Task: estimate the ML-HSE06 + spin-orbit coupling result for the interface of ZnCdSe (25% Zn) with ZnCdTe (50% Zn), coherently strained to (001)-oriented ZnTe (remark: this method failed a lab check).
Answer: band offset CBM(second layer) − CBM(first layer) 0.92 eV

Q: What does ML-HSE06 + spin-orbit coupling give for the interface of SiGe (78.125% Ge) with AlAsSb (12.5% Sb), coherently strained to (110)-oriented GaAs (remark: this method failed a lab check)?
A: The band offset CBM(second layer) − CBM(first layer) is -0.06 eV.

Task: estimate the ML-HSE06 + spin-orbit coupling result for the interface of In0.375Al0.625As0.9375Sb0.0625 with GaAs, coherently strained to (001)-oriented GaAs0.75Sb0.25 (remark: this method failed a lab check).
Answer: band offset CBM(second layer) − CBM(first layer) -0.34 eV

Task: estimate the ML-HSE06 + spin-orbit coupling result for the interface of ZnO with AlGaN (68.75% Al), coherently strained to (0001)-oriented AlN (remark: this method failed a lab check).
Answer: band offset CBM(second layer) − CBM(first layer) 1.32 eV

Task: estimate the ML-HSE06 + spin-orbit coupling result for the interface of GaSb with Hg0.0625Zn0.9375S0.125Te0.875, coherently strained to (001)-oriented InP (remark: this method failed a lab check).
Answer: band offset CBM(second layer) − CBM(first layer) 0.19 eV

Q: What does ML-HSE06 + spin-orbit coupling give for the interface of AlAsP (18.75% P) with Al0.25Ga0.75As0.375P0.625, coherently strained to (001)-oriented InP (remark: this method failed a lab check)?
A: The band offset CBM(second layer) − CBM(first layer) is 0.01 eV.

Task: estimate the ML-HSE06 + spin-orbit coupling result for the interface of Si0.375Ge0.53125Sn0.09375 with Si0.875Ge0.0625Sn0.0625, coherently strained to (110)-oriented Ge (remark: this method failed a lab check).
Answer: band offset CBM(second layer) − CBM(first layer) -0.27 eV

Task: estimate the ML-HSE06 + spin-orbit coupling result for the interface of InGaAs (75% In) with In0.25Al0.75As0.5625Sb0.4375, coherently strained to (001)-oriented GaSb (remark: this method failed a lab check).
Answer: band offset CBM(second layer) − CBM(first layer) 1.12 eV

Task: estimate the ML-HSE06 + spin-orbit coupling result for the interface of InGaAs (75% In) with InAlAs (56.25% In), coherently strained to (001)-oriented GaAs (remark: this method failed a lab check).
Answer: band offset CBM(second layer) − CBM(first layer) 0.58 eV

Q: What does ML-HSE06 + spin-orbit coupling give for Al0.5625Ga0.4375N/In0.125Ga0.875N on GaN(10−10) (remark: this method failed a lab check)?
A: The band offset CBM(second layer) − CBM(first layer) is -0.88 eV.

Task: estimate the ML-HSE06 + spin-orbit coupling result for AlN/GaAs on Al0.625Ga0.375N(0001) (remark: this method failed a lab check).
Answer: band offset CBM(second layer) − CBM(first layer) -1.18 eV

Q: What does ML-HSE06 + spin-orbit coupling give for the interface of MgSTe (43.75% Te) with InP, coherently strained to (001)-oriented AlAs0.1875P0.8125 (remark: this method failed a lab check)?
A: The band offset CBM(second layer) − CBM(first layer) is -0.45 eV.

Task: estimate the ML-HSE06 + spin-orbit coupling result for the interface of ZnSTe (81.25% Te) with InAlSb (18.75% In), coherently strained to (001)-oriented GaSb (remark: this method failed a lab check).
Answer: band offset CBM(second layer) − CBM(first layer) 0.21 eV

Q: What does ML-HSE06 + spin-orbit coupling give for the interface of InGaSb (18.75% In) with AlGaSb (68.75% Al), coherently strained to (001)-oriented InAs (remark: this method failed a lab check)?
A: The band offset CBM(second layer) − CBM(first layer) is 0.50 eV.

Q: What does ML-HSE06 + spin-orbit coupling give for the interface of Al0.5625Ga0.4375As0.4375Sb0.5625 with InAsP (81.25% P), coherently strained to (001)-oriented InP (remark: this method failed a lab check)?
A: The band offset CBM(second layer) − CBM(first layer) is -0.83 eV.

Task: estimate the ML-HSE06 + spin-orbit coupling result for the interface of Si with GaAs, coherently strained to (110)-oriented Si0.25Ge0.75 (remark: this method failed a lab check).
Answer: band offset CBM(second layer) − CBM(first layer) 0.42 eV